1. In0.25Ga0.75As0.1875Sb0.8125/InP0.4375Sb0.5625 on AlAs0.875P0.125(001): ML-HSE06+SOC (remark: this method failed a lab check) conduction-band edge of InP0.4375Sb0.5625 above that of In0.25Ga0.75As0.1875Sb0.8125 -0.32 eV
2. ZrTcZn4 (F-43m), (100) surface: ML-RPBE RPBE-calculated adsorption energy E_ads for CO -1.79 eV
3. interface of Hg0.4375Zn0.1875Mg0.375S with InGaAs (In fraction 0.1875), pseudomorphic on GaAs(110): ML-HSE06+SOC (remark: this method failed a lab check) valence-band edge of Hg0.4375Zn0.1875Mg0.375S above that of In0.1875Ga0.8125As -1.41 eV
4. zinc phosphide ZnP2 (C2/c), Zn_i migration, ion charge: 2, path: the easiest: ML-r2SCAN on a learned potential's paths activation barrier for hopping 0.43 eV
5. NbO(100) (Pm-3m) deposited on AlAs(100) (F-43m): ML-r2SCAN+rVV10 with HSE06 band edges (remark: this method failed a lab check) n-type barrier height 0.99 eV
6. Ca10As2S7 (P2_1/c): ML-r2SCAN+rVV10 K0 54 GPa
7. Al0.6875Ga0.3125As/Al0.5625Ga0.4375As0.625Sb0.375 on InP(001): ML-HSE06+SOC (remark: this method failed a lab check) valence-band edge of Al0.6875Ga0.3125As above that of Al0.5625Ga0.4375As0.625Sb0.375 -0.32 eV
8. melt-quenched amorphous Bi0.47Ge0.47Si0.06O1.77: ML-r2SCAN with HSE06's shift (remark: a learned potential made the glass; this method failed a lab check) predicted E_Tauc 3.98 eV
9. melt-quenched amorphous Ta0.38Ti0.35Ge0.2Nb0.07O2.23: ML-r2SCAN+rVV10 (remark: a learned potential made the glass) modulus of elasticity 88 GPa
10. Ba3Np2ScSn2S12 (Pc): ML-r2SCAN isotopically pure average lattice thermal conductivity at room temperature (r2SCAN, BTE) 1.04 W/mK
11. Zn4O2NF (P21/m), F vacancy: ML-DD-RSH-CAM (remark: further charges may be stable) trap level Et − Ev (0/1+) 3.11 eV
12. titanium chromium boride Ti2Cr21B6 (Fm-3m): ML-r2SCAN intrinsic resistivity at 300 K 99 μΩ·cm